Predictions of a model fitted to DFT

[ML-DFT-r2SCAN] Cu2HfAs2 (space group P-3m1): ΔE_f = -0.50 eV atom⁻¹
[ML-DFT-r2SCAN] Ga2Ag3Mg2 (space group C2/m): shear modulus = 23.6 GPa
[ML-r2SCAN+rVV10] Ag2ZnSiSe4(001) [I-42m] with a fluorite-type HgF2(100) overlayer (remark: this method failed a lab check): ideal work of separation (W_sep) = 0.98 J m-2
[ML-DFT-r2SCAN] HgLa3 (space group C2/m): ΔE_f = -0.27 eV atom⁻¹
[ML-r2SCAN+rVV10] (110)-oriented C10H10O6 surface (space group C2), from the bulk band edges: ionization potential = 6.17 eV
[ML-DFT-r2SCAN] vanadium dioxyfluoride (VO2F) (space group Cc), at 300 K: κ_L (isotopically pure) = 4.4 W/(m K)
[ML-DFT-r2SCAN] (010)-oriented WGa16Te8S31 surface (space group Cm): ionization potential = 5.44 eV
[ML-DFT-r2SCAN] Cu2ZrAl (space group Fm-3m): bulk resistivity at room temperature = 15.6 μΩ-cm
[ML-r2SCAN+D3] amorphous As32Sn22S34Se12 (remark: a learned potential made the glass): predicted energy gap excluding band tails = 1.51 eV
[ML-r2SCAN+rVV10] 1L-Sb2Te3/HfTe2: W_ad (unrelaxed) = 0.25 J m-2
[ML-DFT-r2SCAN] Re (space group P63/mmc), dilute Au solute: E_sol relative to the pure solute element = 1.18 eV
[ML-DFT-r2SCAN] amorphous W58Ta38B4 (remark: a learned potential made the glass): ρ = 16.59 g/cc